LiSr3CeMgCa4As7 in R3m / ML-DFT-r2SCAN / μ_0M_s 0.00 T